Machine-learning estimates, not calculations

Formula & Method & Work of separation [J/m²] \\
\hline
Ta2N(0001) grown on Ti6O(0001) & ML-r2SCAN+rVV10 & 7.23 \\
Fd-3m HfMo2(110) on P63/mmc Tc(10-10) & ML-r2SCAN+rVV10 & 5.05 \\